Within ML-DFT-PBEsol, orthorhombic GaCo2Nd (No. 51) is found to have an electron-phonon resistivity at 300 K of 71 μΩ-cm.